{"compound": "ScVCo2Sb2", "space_group": "Pmn2_1, #31", "method": "ML-DFT (r2SCAN)", "hole effective mass m_h* [m₀]": 1.66}
{"compound": "YAsP4", "space_group": "P2_1/m, #11", "method": "ML-DFT (r2SCAN)", "r2SCAN-calculated ε_inf": 11.8}
{"compound": "ReMn4Ge", "space_group": "C2/m, #12", "system": "(13-1) slab", "method": "ML-DFT (r2SCAN)", "electron work function [eV]": 4.40}
{"compound": "Pt5Si4", "space_group": "Cmce, #64", "system": "(130) slab", "method": "ML-DFT (r2SCAN)", "electron work function [eV]": 5.00}